# Properties predicted by machine learning for real and hypothetical materials

We ran ML-HSE06 hybrid DFT on TaSbO5 (C2/m) and found that its estimated energy band gap is 4.30 eV.

We ran ML-HSE06 hybrid DFT on C14H10N4S2 (P21/c) and found that its estimated energy band gap is 3.32 eV.

We ran ML-HSE06 hybrid DFT on CuSc3O5 (P63mc, no. 186) and found that its estimated energy band gap is 3.47 eV.

We ran ML-GW (G0W0@r2SCAN) on LiAlSiAs2 (R3m, no. 160) and found that its estimated energy band gap is 1.45 eV.

We ran ML-DD-r2SCANH with spin-orbit coupling on wurtzite-derived Zn3WN4 and found that its estimated energy band gap is 4.07 eV.

When BaCrFe2Mo2Pd (P3m1, no. 156) is calculated with ML-HSE06 hybrid DFT, the estimated energy band gap is 0.00 eV.

When Ba35MgO36 (P3m1) is calculated with ML-HSE06 hybrid DFT, the estimated energy band gap is 3.52 eV.

We ran ML-HSE06 hybrid DFT on La3RhTe3 (P21) and found that its estimated energy band gap is 0.77 eV.